Estimates, from a fitted model

For each compound: ML-estimated lattice parameter [nm]; ML-estimated enthalpy of formation [eV/atom]; ML-estimated Young's modulus [GPa]
P31c YBaCo0.28Fe3.72O7, 0.6197, -2.2, 98
Fm-3m Ca2FeWO6, 0.658, -2.6, 155
P63/mmc Ta2V3.37Si0.63, 0.5716, -0.26, 241
Fd-3m Zn0.3CrCoPb0.7O4, 0.799, -1.7, 118
I41md EuAlGe, 0.4278, -0.67, 90
Fm-3m Fe3Si0.84P0.16, 0.735, -0.26, 204
P63mc Ca4OF6, 0.705, -4.1, 112
R3 Ag7As6Se13, 0.4373, -0.14, 53
Fm-3m Cs2WO1.5Cl4.5, 1.037, -1.9, 15.7
P42/nmc Br2OSr2, 0.5711, -2.8, 43.0
R-3 Yb6WO12, 0.949, -3.5, 192
P42/mnm BaSb2Cd4, 0.813, -0.40, 50
P4/nmm KBeAs, 0.4064, -0.50, 66
F-43m FeHO, 0.4321, -1.0, 100
R3m Bi2Ge3Se6, 0.4010, -0.36, 49.0
P4/mmm Tm2InRu, 0.3627, -0.60, 108